AlMo<sub>4</sub>N<sub>5</sub> (Pm, #6), neutral missing molybdenum atom (V<sub>Mo</sub>), Mo-rich; ML-r2SCAN; formation energy 1.53 eV
interface between Pt<sub>3</sub>Pb and ZnO(000-1); ML-r²SCAN with HSE06 band edges (remark: this method failed a lab check); electron barrier 0.69 eV
ZrAl<sub>2</sub>O (Cmmm, #65); ML-r²SCAN+rVV10; shear modulus 70 GPa
La<sub>4</sub>PdGa (C2/c, #15); ML-r²SCAN, from the Fermi surface; mean plasma frequency 2.22 eV
Sb<sub>3</sub>O<sub>4</sub>Br (P2/c, #13); ML-r2SCAN; static dielectric constant 30.8
Sr2BAlO5 (Ima2); ML-HSE06; formation energy -2.96 eV per atom
Rb<sub>2</sub>CoIBr<sub>3</sub>Cl<sub>3</sub> (C2/m, #12); ML-r²SCAN+U; electron effective mass 1.01 electron masses
Ta<sub>12</sub>Nb<sub>2</sub>Bi<sub>2</sub>Mo<sub>10</sub>Au (Cmmm, #65); ML-r²SCAN+rVV10; shear modulus 65 GPa
Fe<sub>2</sub>MnAl (Imm2, #44); ML-r2SCAN; plasma frequency 3.25 eV
β-Al0.75Ga1.25O3/β-Al1.5Ga0.5O3 on β-Ga2O3(001); an ML model of a dielectric-dependent hybrid + SOC (remark: this method failed a lab check); electron barrier from the first layer into the second 0.64 eV
Gd<sub>3</sub>In (I4/mmm, #139), (100) surface plane; ML-r2SCAN; work function 3.24 eV
C<sub>8</sub>H<sub>7</sub>N<sub>3</sub>O<sub>3</sub> (Cc, #9); ML-r²SCAN+rVV10; electron effective mass 6.9 electron masses
Sr14CdZnO16 (P4/mmm); ML-r²SCANh; static dielectric constant 29.5
PbTe<sub>2</sub>O<sub>8</sub> (Amm2, #38), temperature: 300; ML-r²SCAN+rVV10; mean lattice thermal conductivity with one isotope of each element at 300 K by the Boltzmann equation in r2SCAN 7.6 W/(m K)
double perovskite NaLaMgWO<sub>6</sub> (C2/m, #12), (100) surface plane; ML-r2SCAN; surface energy 1.16 J/m²
V6CaAl5 (Cmmm), (132) surface; ML-r2SCAN; surface energy 1.54 J/m²
Zr(0001)–PdCoO<sub>2</sub>(01−11) interface; ML-r²SCAN+rVV10 (remark: this method failed a lab check); work of separation 5.20 J/m²
lead metaniobate (PbNb<sub>2</sub>O<sub>6</sub>) (P-31m, #162), (0001) surface plane; an ML model of the study of adsorption in HSE06+D4 (starting from r²SCAN's structures); adsorption energy of H by HSE06+D4 0.81 eV
sodium tantalate (NaTaO<sub>3</sub>) (C2/m, #12); ML-r2SCAN; static dielectric constant 14.5
interface between Tl and BeTe(001); ML-r2SCAN; interface energy 0.20 J/m²
V3Sb on AlSb(001); ML-r²SCAN with HSE06 band edges (remark: this method failed a lab check); electron barrier 1.07 eV
As<sub>13</sub>Sb<sub>12</sub>Se<sub>8</sub>S<sub>67</sub> glass (at.%); ML-r²SCAN+rVV10 (remark: a learned potential made the glass); formation energy -0.03 eV/atom
HgCdTeS (R3m), Li on Hg's site; ML-HSE06 (remark: further charges may be stable); transition level above valence band (0/-1) 0.02 eV
Y<sub>2</sub>Rh<sub>4</sub>GaSi<sub>3</sub> (P-4m2, #115); ML-r2SCAN; shear modulus 46.2 GPa
Hf<sub>2</sub>TiAs<sub>3</sub> (C2/c, #15); ML-r2SCAN; shear modulus 73 GPa
Ti<sub>42</sub>Ta<sub>20</sub>Si<sub>38</sub> glass (at.%); ML-r2SCAN (remark: a learned potential made the glass); density 7.07 g/cm³
β-Al1.5In0.25Ga0.25O3/β-AlIn0.5Ga0.5O3 on β-Al1.25In0.5Ga0.25O3(−201); an ML model of a dielectric-dependent hybrid + SOC (remark: this method failed a lab check); hole barrier from the first layer into the second -0.41 eV
Pd2CH (R-3m), (10-11) surface; ML-r2SCAN; work function 4.96 eV
Sc<sub>2</sub>Ti<sub>2</sub>S<sub>7</sub> (C2/m, #12), neutral missing sulfur atom (V<sub>S</sub>), S-rich; ML-r²SCANh; formation energy 2.88 eV
MnIn<sub>2</sub>TeO<sub>8</sub> (Cmmm, #65), indium vacancy migration, ion charge: 2, path: the easiest; ML-r²SCAN+U on a learned potential's paths; migration barrier 2.28 eV
(SiO<sub>2</sub>)<sub>0.588</sub>(PbO)<sub>0.381</sub>(P<sub>2</sub>O<sub>5</sub>)<sub>0.031</sub> glass; ML-r²SCAN with HSE06's shift (remark: a learned potential made the glass; this method failed a lab check); predicted Tauc gap 4.38 eV
molybdenum dioxide (MoO<sub>2</sub>) (Pa-3, #205), (110) surface plane, from the bulk band edges; ML-HSE06; ionization energy 5.82 eV